Surrogate-model predictions

2H-MoS2 (P63/mmc), P on S's site next to interstitial Fe by surrogate hybrid DFT (HSE06) (remark: shallow levels aren't counted) → transition level above valence band (+1/0) 0.96 eV
bixbyite indium oxide (Ia-3), Na_In–Na_In pair by ML-estimated hybrid DFT (HSE06) (remark: shallow levels aren't counted) → transition level above valence band (-1/-2) 1.58 eV
monoclinic HfO2 (P21/c), Nb on Hf's site next to Nb on Hf's site by surrogate hybrid DFT (HSE06) (remark: shallow levels aren't counted) → transition level above valence band (0/-1) 4.45 eV
4H-silicon carbide, Sc_Si–Cl_C pair by ML-hybrid DFT (HSE06) (remark: shallow levels aren't counted) → transition level above valence band (0/-1) 2.84 eV
zircon-type hafnium silicate, Mn_i–C_Si pair by ML-predicted hybrid DFT (HSE06) (remark: shallow levels aren't counted) → transition level above valence band (+3/+2) 1.99 eV
monoclinic zirconia (P2_1/c), Ga_Zr–Be_Zr pair by ML-estimated hybrid DFT (HSE06) (remark: shallow levels aren't counted) → transition level above valence band (-1/-3) 1.88 eV
diamond cubic silicon, O_i–Cu_i pair by estimated hybrid DFT (HSE06) (remark: shallow levels aren't counted) → transition level above valence band (+1/0) 1.07 eV
wurtzite AlN (P63mc), Fe on Al's site next to Fe on Al's site by estimated hybrid DFT (HSE06) (remark: shallow levels aren't counted) → transition level above valence band (-1/-2) 3.99 eV
hexagonal lanthanum oxide (P-3m1), Zn_La–Si_La pair by estimated hybrid DFT (HSE06) (remark: shallow levels aren't counted) → transition level above valence band (+1/0) 0.86 eV
α-quartz GeO2 (P3121), In on Ge's site next to Zr on Ge's site by ML-hybrid DFT (HSE06) (remark: shallow levels aren't counted) → transition level above valence band (+1/0) 0.65 eV
beta-gallium oxide, Te_O–In_Ga pair by ML-estimated hybrid DFT (HSE06) (remark: shallow levels aren't counted) → transition level above valence band (+2/0) 1.62 eV
wurtzite GaN (P63mc), Ni on Ga's site next to a vacancy of N by estimated hybrid DFT (HSE06) (remark: shallow levels aren't counted) → transition level above valence band (+2/0) 0.92 eV